Estimated by a model fitted to DFT

1. CuGaS2(103)/Ba2HfS4(001) interface: estimated r²SCAN+rVV10 separation work 0.7 J/m²
2. P21/m ZrTe3(001) on Pm-3m PrB6(111): estimated r²SCAN+rVV10 separation work 0.5 J/m²
3. Cd(10-10)/SrHfO3(001) interface: estimated r²SCAN+rVV10 (remark: this method failed a lab check: work of separation) separation work 0.7 J/m²
4. LaCu2(0001)/NaAlF4(010) interface: estimated r²SCAN+rVV10 (remark: this method failed a lab check: work of separation) separation work 0.4 J/m²
5. CoGa3(100)/BaPd(010) interface: estimated r²SCAN+rVV10 separation work 1.9 J/m²
6. CoGa(110)/Au(111) interface: estimated r²SCAN+rVV10 separation work 2.6 J/m²
7. Ti3Al(10-10)/GaPO4(10-10) interface: estimated r²SCAN+rVV10 (remark: this method failed a lab check: work of separation) separation work 2.3 J/m²
8. V(110)/Rh2S3(010) interface: estimated r²SCAN+rVV10 (remark: this method failed a lab check: work of separation) separation work 4.3 J/m²
9. Zn(0001) coating on rutile-structured SnO2(100): estimated r²SCAN+rVV10 (remark: this method failed a lab check: a work of adhesion's change between two substrates) ideal work of separation (W_sep) 0.9 J/m²
10. ThTe(110)/CsPbCl3(100) interface: estimated r²SCAN+rVV10 (remark: this method failed a lab check: work of separation) separation work 1 J/m²
11. TiSi2(021) (Cmcm)/BeO(10-10) interface: estimated r²SCAN+rVV10 (remark: this method failed a lab check: work of separation) separation work 0.5 J/m²
12. Sb2S3(100)/InGaP2(100) [zincblende (110)] interface: estimated r²SCAN+rVV10 separation work 0.4 J/m²
13. P63/mmc CrSb(0001) on Pm-3m NbO(100): estimated r²SCAN+rVV10 separation work 2.8 J/m²
14. NbRh3(100)/ErMg(110) interface: estimated r²SCAN+rVV10 separation work 4.1 J/m²
15. bcc W(111)/Ba2PCl(0001) interface: estimated r²SCAN+rVV10 (remark: this method failed a lab check: work of separation) separation work 0.8 J/m²
16. RuB2(001)/MgH2(110) interface: estimated r²SCAN+rVV10 (remark: this method failed a lab check: work of separation) separation work 2.3 J/m²
17. Ni5Ge3(100)/Cu3Au(110) interface: estimated r²SCAN+rVV10 separation work 3.1 J/m²
18. TaB(111)/SrHg(111) interface: estimated r²SCAN+rVV10 separation work 1.9 J/m²
19. Pm-3m YAg(110) on Pbcn Mo2C(111): estimated r²SCAN+rVV10 separation work 3 J/m²
20. Pbcn FeAl3Si2(001) on Pnnm OsP2(101): estimated r²SCAN+rVV10 (remark: this method failed a lab check: work of separation) separation work 3.1 J/m²
21. Fd-3m LuIr2(111) on Fm-3m AgCl(100): estimated r²SCAN+rVV10 (remark: this method failed a lab check: work of separation) separation work 2.4 J/m²
22. PdCoO2(0001)/MnPd(110) interface: estimated r²SCAN+rVV10 separation work 4.2 J/m²
23. Pm-3m TmAu(110) on P63/mmc Mg(10-10): estimated r²SCAN+rVV10 separation work 1.7 J/m²
24. CaMg2As2(10-11)/NdSe2(100) interface: estimated r²SCAN+rVV10 separation work 0.8 J/m²
25. Pm-3n W(111) on Pm-3m NiAl(110): estimated r²SCAN+rVV10 separation work 4.3 J/m²
26. Na(110) on TaSi2(0001) (C40 structure): estimated r²SCAN+rVV10 (remark: this method has passed no lab check, and failed one on pairs that react) ideal work of separation (W_sep) 1.2 J/m²
27. MgAu(110)/BeSe(110) interface: estimated r²SCAN+rVV10 (remark: this method failed a lab check: work of separation) separation work 0.5 J/m²
28. P63mc Ru7B3(0001) on R-3m Bi2Te2Se(0001): estimated r²SCAN+rVV10 (remark: this method failed a lab check: work of separation) separation work 2.4 J/m²
29. P6222 NbGe2(0001) on Pm-3m ZrRh3(111): estimated r²SCAN+rVV10 separation work 4.4 J/m²
30. Al(110)/CoF2(110) interface: estimated r²SCAN+rVV10 (remark: this method failed a lab check: work of separation) separation work 1.1 J/m²
31. P63/mcm Y5Si3(0001) on P63/mmc Tc(0001): estimated r²SCAN+rVV10 separation work 3.5 J/m²
32. Pd4Se(001)/CaMoO4(001) interface: estimated r²SCAN+rVV10 (remark: this method failed a lab check: work of separation) separation work 1.1 J/m²